ML-r2SCAN meta-GGA gives cubic Au8CuGa2Sr8 (I-43m) a reflectance (550 nm) of 55.9 %.
ML-r2SCAN meta-GGA predicts that ScCoN (P42/mmc) has a reflectance (550 nm) of 44.9 %.
ML-r2SCAN meta-GGA predicts that Mg6Rh5Pd (Cmmm) has a reflectance (550 nm) of 58.3 %.
ML-r2SCAN meta-GGA predicts that MnCo6Ge (P-6m2) has a reflectance (550 nm) of 63.5 %.
ML-r2SCAN meta-GGA gives cubic In3PRu (Pm-3m) a reflectance (550 nm) of 44.1 %.
ML-r2SCAN meta-GGA predicts that cubic Cd3CsF12Rb4 (Im-3m) has a reflectance (550 nm) of 5.0 %.
ML-r2SCAN meta-GGA gives CaGa2 (P63/mmc) a reflectance (550 nm) of 67.3 %.
ML-r2SCAN meta-GGA gives Ca8Y3AlFe12Ge16 (P-6m2) a reflectance (550 nm) of 46.1 %.
ML-r2SCAN meta-GGA gives Au5Al (P6322) a reflectance (550 nm) of 67.8 %.
ML-r2SCAN meta-GGA predicts that rhombohedral Cu5Fe12 (R32) has a reflectance (550 nm) of 57.2 %.
ML-r2SCAN meta-GGA gives hexagonal MnNb3Zr2 (P6_3/mmc) a reflectance (550 nm) of 61.4 %.
ML-r2SCAN meta-GGA gives orthorhombic GaInMgY (Pmmm) a reflectance (550 nm) of 67.9 %.
ML-r2SCAN meta-GGA predicts that CoAu6In (P4/mmm) has a reflectance (550 nm) of 63.7 %.
ML-r2SCAN meta-GGA predicts that BaPd2Si (Pnma) has a reflectance (550 nm) of 47.3 %.
ML-r2SCAN meta-GGA predicts that orthorhombic ErPtZn (Pnma) has a reflectance (550 nm) of 51.9 %.
ML-r2SCAN meta-GGA gives orthorhombic Ga2Hf4Zn (Cmmm) a reflectance (550 nm) of 49.1 %.
ML-r2SCAN+rVV10 gives Cr2SnBSbPt6 (C2) a reflectance (550 nm) of 55.1 %.
ML-r2SCAN meta-GGA gives Ca2La4Y2AlCu (P4/mmm) a reflectance (550 nm) of 60.7 %.
ML-r2SCAN meta-GGA predicts that Y6GeSb2 (P-62m) has a reflectance (550 nm) of 39.8 %.
ML-r2SCAN meta-GGA predicts that tetragonal Ba2MoNi3 (P4/mmm) has a reflectance (550 nm) of 50.2 %.
ML-r2SCAN meta-GGA gives hexagonal AgAl3Sr2 (P6_3/mmc) a reflectance (550 nm) of 57.3 %.
ML-r2SCAN meta-GGA predicts that Pd14SnTe (P4/mmm) has a reflectance (550 nm) of 62.3 %.
ML-r2SCAN meta-GGA gives tetragonal CaNiSi3 (I4mm) a reflectance (550 nm) of 50.4 %.
ML-r2SCAN meta-GGA predicts that TiTa2Si2 (P4/mbm) has a reflectance (550 nm) of 51.6 %.